Surrogate-model predictions

| crystal | case | method | remark | transition level above valence band (-1/-2) [eV] |
|---|---|---|---|---|
| zinc-blende SiGe | As on Si's site next to Au on Ge's site, an ordered alloy | estimated HSE06 | shallow levels aren't counted | 1.01 |